Neural-network predictions for possibly hypothetical materials (not calculations).

Q: What does ML-r2SCAN give for the amorphous SiO2/HfO2 interface modified by an oxide layer of 75 at.% Li and 25 at.% Ta on a cation basis (remark: a learned potential made the glass; this method failed a lab check; the HfO2 is largely crystalline)?
A: The threshold shift is -0.82 V.

Q: What does ML-r2SCAN give for tetragonal Y2Ir5CuB2 (space group P4/mbm, no. 127)?
A: The plasma frequency is 3.5 eV.

Q: What does ML-r2SCAN with HSE06's shift give for amorphous Te63B28Bi9 oxide (remark: a learned potential made the glass; this method failed a lab check)?
A: The estimated Tauc gap is 3.7 eV.

Q: What does ML-r2SCAN give for monoclinic Hf3Ta8Al3GaB16Pd (space group C2, no. 5)?
A: The bulk modulus is 239 GPa.

Task: estimate the ML-r2SCAN result for monoclinic CaY2Te2Se2 (space group P2/m, no. 10).
Answer: formation energy -2.0 eV per atom

Q: What does ML-r2SCANh give for TlIn15N16 (space group Im-3m)?
A: The formation energy is 0.1 eV per atom.

Q: What does ML-r2SCAN+rVV10 give for tetragonal LiIr4Al3 (space group I4/mmm, no. 139)?
A: The shear modulus is 134 GPa.

Q: What does ML-r2SCAN give for Sr2CaMg3F12 (space group R-3m)?
A: The mean electron effective mass is 0.6 electron masses.

Q: What does ML-r2SCAN+rVV10 on a learned potential's paths give for O migration by the vacancy mechanism in Sb2Te2O (space group R-3m) (charge: -2, path: the easiest)?
A: The migration barrier is 0.9 eV.

Q: What does ML-r2SCAN+rVV10 with HSE06 band edges give for cubic cadmium telluride (110) grown on cubic silicon(100)?
A: The valence offset (film less substrate) is -0.5 eV.

Task: estimate the ML-r2SCAN+rVV10 result for the lanthanum indate (100)/titanium aluminide (101) interface (remark: this method failed a lab check).
Answer: work of separation 2.8 J/m²

Q: What does ML-r2SCAN give for tetragonal HfMn3 (space group I4/mmm, no. 139)?
A: The resistivity at 300 K is 58 μΩ cm.